At the ML-r2SCAN level, LaCuC(20-3) (space group C2/m) shows an E_surf of 0.93 J/m^2.
At the ML-r²SCAN+rVV10 level, Al30.8Hf7.3B4.7O36N21.2 glass (remark: a learned potential made the glass) shows a density (d) of 4.51 g/cm³.
According to ML-r²SCAN+rVV10, Al33.8Ta3.1Hf1.5O61.5 glass (remark: a learned potential made the glass) has a Young modulus of 159 GPa.
According to ML-r²SCAN+rVV10, amorphous In67La33 oxynitride with 54% N (remark: a learned potential made the glass) has a Young modulus of 82 GPa.
At the ML-HSE06 level, BaSrCa2Sn2 (space group P21) shows an estimated energy gap of 0.70 eV.
At the ML-r2SCAN level, a neutral Zr vacancy (V_Zr) in Zr5In4 (space group P63/mcm) (Zr-rich conditions) shows a defect formation energy of 1.72 eV.
According to ML-r2SCAN, Ca3Ga2Fe2Si2(001) (space group C2/m) has a WF of 2.80 eV.
According to ML-r2SCAN, BaRhGa3(100) (space group I4mm) has a ΔE_H2O* (r2SCAN) of -0.65 eV.
According to ML-r2SCAN, CaAg2GeF8 (space group P2/m) has an electron effective mass m* of 0.59 m_0.
At the ML-r²SCAN+rVV10 with HSE06 band edges level, a film of Al(100) on HgF2(111), lattice match 3 (remark: this method failed a lab check) shows an n-type barrier height of -0.30 eV.
According to ML-HSE06, C30H26Cu3O16 (space group P-1) has an estimated energy gap of 3.34 eV.
At the ML-r2SCAN level, Ba3Si2Po6 (space group P-4m2) shows an electron effective mass m* of 0.37 m_0.